ML-r2SCAN with hybrid band edges predicts that the molybdenum disulfide monolayer–amorphous Ni0.6Hf0.4O1.4 interface (remark: a learned potential made the glass; this method failed a lab check) has a band offset CBM(Ni0.6Hf0.4O1.4) − CBM(MoS2) of 2.15 eV.
ML-r2SCAN with hybrid band edges predicts that the molybdenum ditelluride monolayer–amorphous Mg0.6Hf0.4O1.4 interface (remark: a learned potential made the glass; this method failed a lab check) has a band offset CBM(Mg0.6Hf0.4O1.4) − CBM(MoTe2) of 2.47 eV.
ML-r2SCAN with hybrid band edges predicts that the gallium antimonide–amorphous Hf0.8Si0.2O2 interface (remark: a learned potential made the glass; this method failed a lab check) has a band offset CBM(Hf0.8Si0.2O2) − CBM(GaSb) of 2.58 eV.
ML-r2SCAN with hybrid band edges predicts that the 4H-SiC–amorphous Lu0.8Ba0.2O1.02N0.25 interface (remark: a learned potential made the glass; this method failed a lab check) has a band offset CBM(Lu0.8Ba0.2O1.02N0.25) − CBM(4H-SiC) of -0.11 eV.
ML-r2SCAN with hybrid band edges predicts that the gallium nitride–amorphous La0.6Sc0.4O1.09N0.27 interface (remark: a learned potential made the glass; this method failed a lab check) has a band offset CBM(La0.6Sc0.4O1.09N0.27) − CBM(GaN) of 1.17 eV.
ML-r2SCAN with hybrid band edges gives amorphous Zr3N4 on InGaSb2 (remark: a learned potential made the glass; this method failed a lab check) a band offset CBM(Zr3N4) − CBM(InGaSb2) of 1.16 eV.
ML-r2SCAN with hybrid band edges gives amorphous Be0.9Ge0.1O1.1 on monolayer MoS2 (remark: a learned potential made the glass; this method failed a lab check) a band offset CBM(Be0.9Ge0.1O1.1) − CBM(MoS2) of 3.11 eV.
ML-r2SCAN with hybrid band edges predicts that the indium antimonide–amorphous Al0.7Ga0.3O1.5 interface (remark: a learned potential made the glass; this method failed a lab check) has a band offset CBM(Al0.7Ga0.3O1.5) − CBM(InSb) of 2.50 eV.
ML-r2SCAN with hybrid band edges predicts that the InGaAs2–amorphous dysprosium borate interface (remark: a learned potential made the glass; this method failed a lab check; 4f levels left out) has a band offset CBM(DyBO3) − CBM(InGaAs2) of 3.57 eV.
ML-r2SCAN with hybrid band edges gives the molybdenum disulfide monolayer–amorphous Ti0.6Si0.4O2 interface (remark: a learned potential made the glass; this method failed a lab check) a band offset CBM(Ti0.6Si0.4O2) − CBM(MoS2) of 1.05 eV.
ML-r2SCAN with hybrid band edges predicts that amorphous Sc0.9Sr0.1O1.45 on InAs (remark: a learned potential made the glass; this method failed a lab check) has a band offset CBM(Sc0.9Sr0.1O1.45) − CBM(InAs) of 3.37 eV.
ML-r2SCAN with hybrid band edges gives the SiGe3–amorphous Zr0.9P0.1O2.05 interface (remark: a learned potential made the glass; this method failed a lab check) a band offset CBM(Zr0.9P0.1O2.05) − CBM(SiGe3) of 1.95 eV.